Within ML-r2SCAN, quasi-harmonic to first order, YScFe10 (space group Pmmm, No. 47) is found to have an average linear CTE at 300 K (r2SCAN) of 11 10⁻⁶/K.

MgPd3Cu2 (space group P-3m1) was studied in ML-r2SCAN, where its average linear thermal expansion coefficient at 300 K equals 14 10⁻⁶/K.

Within ML-r2SCAN+rVV10, Mg2TeSe (space group P-4m2) is found to have an average linear thermal expansion coefficient at 300 K of 5 10⁻⁶/K.

Na3Al4Ga4Sb9 (space group C2/c) was studied in ML-r2SCAN, quasi-harmonic to first order, where its average linear CTE at 300 K (r2SCAN) equals 12 10⁻⁶/K.

Hf7SiO16 (space group P-1, No. 2) was studied in ML-r2SCAN, quasi-harmonic to first order, where its average linear CTE at 300 K (r2SCAN) equals 6 10⁻⁶/K.

Within ML-r2SCAN, Pb(OH)I (space group Pnma) is found to have an average linear thermal expansion coefficient at 300 K of 23 10⁻⁶/K.

Within ML-r2SCAN, quasi-harmonic to first order, BaCaMg4N4 (space group P-3m1) is found to have an average linear CTE at 300 K (r2SCAN) of 12 10⁻⁶/K.

Within ML-r2SCAN+rVV10, Zr3MoS6O2 (space group P1, No. 1) is found to have an average linear thermal expansion coefficient at 300 K of 8 10⁻⁶/K.

Gd3MgS (space group Pm-3m, No. 221) was studied in ML-r2SCAN, quasi-harmonic to first order, where its average linear CTE at 300 K (r2SCAN) equals 12 10⁻⁶/K.

Within ML-r2SCAN, TiPt5Zn2 (space group P4/mmm, No. 123) is found to have an average linear thermal expansion coefficient at 300 K of 10 10⁻⁶/K.

Ag3Ge (space group Pmmn, No. 59) was studied in ML-r2SCAN, where its average linear thermal expansion coefficient at 300 K equals 24 10⁻⁶/K.

MnO2 (space group I4/mmm, No. 139) was studied in ML-r2SCAN, quasi-harmonic to first order, where its average linear CTE at 300 K (r2SCAN) equals 4 10⁻⁶/K.

Li26PdBi9 (space group P63/mcm, No. 193) was studied in ML-r2SCAN+rVV10, quasi-harmonic to first order, where its average linear CTE at 300 K (r2SCAN) equals 23 10⁻⁶/K.

Within ML-r2SCAN, quasi-harmonic to first order, Y2VSiN2 (space group P-3m1, No. 164) is found to have an average linear CTE at 300 K (r2SCAN) of 9 10⁻⁶/K.

Ti16SnSb4Pt3 (space group P-6m2, No. 187) was studied in ML-r2SCAN, where its average linear thermal expansion coefficient at 300 K equals 9 10⁻⁶/K.

CaCoSi (space group P4/nmm, No. 129) was studied in ML-r2SCAN, quasi-harmonic to first order, where its average linear CTE at 300 K (r2SCAN) equals 12 10⁻⁶/K.